Estimates from a network trained on simulations for materials that may not exist (not simulated directly)

compound; functional; interface energy [J/m²]
Cr on Cd2SeTe(110); ML-DFT (r2SCAN); 1.69
YAs/AlN(10-10) interface; ML-DFT (r2SCAN); 2.21
Zr2Ga/AlP(001) interface; ML-DFT (r2SCAN); -0.02
Hf3Si2 on 4H-SiC(000-1); ML-DFT (r2SCAN); 1.85